ML-r2SCAN with HSE06 band edges gives the point defect Al_Zn in ordered Mg0.2Zn0.8S (space group P3m1) (under the most favorable growth conditions for the defect) (remark: further charges may be stable) a defect formation energy E^f for a mid-gap Fermi level of -0.39 eV.
ML-r2SCAN with HSE06 band edges gives Ca on Th's site in Rb4ThW4O16 (space group C2/c) (in the growth that favours it most) (remark: further charges may be stable) a defect formation energy E^f for a mid-gap Fermi level of 1.39 eV.